Surrogate-model predictions

Calculations on Ra$_7$SrTi$_8$O$_{24}$ (space group I4mm, no. 107) with ML-DFT-HSE06 yield a predicted band gap of 3.38 eV.

With ML-DFT-HSE06, we obtain for Sm$_2$TiWBr$_2$O$_7$ (space group Pmm2, no. 25) (remark: 4f levels left out) a predicted band gap of 2.80 eV.

With ML-DD-r2SCANH with spin-orbit coupling, we obtain for Mg$_3$SnP$_2$Se$_2$ (space group P3m1, no. 156) a predicted band gap of 1.32 eV.

Calculations on BaCa$_2$O$_3$ (space group P3, no. 143) with ML-DD-r2SCANH yield a predicted band gap of 5.29 eV.